Machine-learning estimates, not calculations

1. polar orthorhombic hafnium dioxide (Pca21), Co interstitial migration, charge state +2: ML-r²SCAN migration barrier 2.46 eV